Surrogate-model predictions for possibly hypothetical materials (not calculations):

ML-r2SCAN+rVV10 run on Sb2SnTe4(10-110) slab [#166], from the bulk band edges finished: ionization potential = 4.43 eV
ML-r²SCAN run on crystalline PtW on amorphous HfO2 (remark: a learned potential made the glass) finished: unrelaxed work of separation = 2.88 J/m²